P4/mmm TiAl(110) on Fd-3m C(100) by ML-r2SCAN+rVV10 with HSE06 band edges (remark: this method failed a lab check) => barrier height ΦBn 4.2 eV
MoSi2(110) (I4/mmm) contact to LiH(100) (Fm-3m) by ML-r2SCAN+rVV10 with HSE06 band edges (remark: this method failed a lab check) => barrier height ΦBn 1.4 eV
TaS2(0001) (P63/mmc) contact to AgAlTe2(110) (I-42d) by ML-r2SCAN+rVV10 with HSE06 band edges (remark: this method failed a lab check) => barrier height ΦBn 1.7 eV
NbPd3(001) (I4/mmm) contact to PbS(100) (Fm-3m) by ML-r2SCAN+rVV10 with HSE06 band edges (remark: this method failed a lab check) => barrier height ΦBn -0.1 eV
NbRu(111) (P4/mmm) contact to SnS(100) (Pnma) by ML-r2SCAN+rVV10 with HSE06 band edges (remark: this method failed a lab check) => barrier height ΦBn 0.3 eV
CrB(010) (Cmcm) contact to InN(0001)A (P63mc) by ML-r2SCAN+rVV10 with HSE06 band edges (remark: this method failed a lab check) => barrier height ΦBn -0.7 eV
Pm-3m VRh3(100) on I-42d AgAlTe2(103), fit 4 by ML-r2SCAN+rVV10 with HSE06 band edges (remark: this method failed a lab check) => barrier height ΦBn 1.3 eV
Ti6O(10-10) (P-31c) contact to HfZrO4(001) (P21) [ferroelectric hafnia (100)] by ML-r2SCAN+rVV10 with HSE06 band edges (remark: this method failed a lab check) => barrier height ΦBn 1.2 eV